formula; space group; system; theory; remark; ε(+/0) − E_v [eV]
Rb3Bi2Br9; No. 14; vacancy on the Br sublattice; ML-r2SCAN+rVV10 with HSE06 band edges; further charges may be stable; 2.15
ordered Cd0.5Zn0.5GeP2; No. 82; S replacing P; ML-r2SCAN with HSE06 band edges; further charges may be stable; 1.43
ZnFe2V3O11; No. 2; O self-interstitial; ML-r2SCAN with HSE06 band edges; further charges may be stable; 0.71
aluminium vanadate; No. 2; Mg replacing Al; ML-HSE06; further charges may be stable; 0.29
Na4Be2GeO6; No. 63; Sb replacing Ge; ML-r2SCAN with HSE06 band edges; further charges may be stable; 3.25
silver hexafluorotantalate; No. 148; vacancy on the F sublattice; ML-HSE06; further charges may be stable; 2.97
ZnInAlO4; No. 63; Sn replacing In; ML-HSE06; further charges may be stable; 3.33
ordered WSe0.8S1.2; No. 160; S on the W site; ML-r2SCAN+rVV10 with HSE06 band edges; further charges may be stable; 0.18
Sr3USc2P6; C2/m; Sr vacancy; ML-r2SCAN with HSE06 band edges; further charges may be stable; 0.39
monocalcium aluminate; No. 227; Al on the Ca site; ML-HSE06; further charges may be stable; 5.85
NaLaGa4S8; No. 70; Zr replacing La; ML-HSE06; further charges may be stable; 1.98
BaTiO3; R3m; interstitial H; ML-HSE06; further charges may be stable; 3.49
Rb2Ag4Se2O; No. 12; Rb self-interstitial; ML-HSE06; further charges may be stable; 0.96
calcium orthogermanate; No. 64; N replacing O; ML-r2SCAN with HSE06 band edges; further charges may be stable; 1.41
magnesium metagermanate; No. 15; vacancy on the O sublattice; ML-r2SCAN with HSE06 band edges; further charges may be stable; 1.96
Hf2N2S; No. 164; Nb replacing Hf; ML-HSE06; further charges may be stable; 1.62
Ag2ZnTiSe4; No. 121; Ti on the Ag site; ML-HSE06; further charges may be stable; 1.20
BaCu2Se2; No. 62; Co replacing Cu; ML-r2SCAN with HSE06 band edges; further charges may be stable; 0.57
lanthanum chloromolybdate; No. 12; La on the Mo site; ML-r2SCAN with HSE06 band edges; further charges may be stable; 1.09
yttrium metaborate; No. 72; Mn replacing Y; ML-r2SCAN with HSE06 band edges; further charges may be stable; 0.92
C5H6N2O4; No. 15; O self-interstitial; ML-r2SCAN with HSE06 band edges; further charges may be stable; 0.87
KPb5GaO12; C2/m; interstitial O; ML-r2SCAN with HSE06 band edges; further charges may be stable; 1.40
oxygen; No. 227; H interstitial defect; ML-HSE06; further charges may be stable; 2.80
magnesium silicon arsenide; No. 122; Se replacing As; ML-HSE06; further charges may be stable; 1.48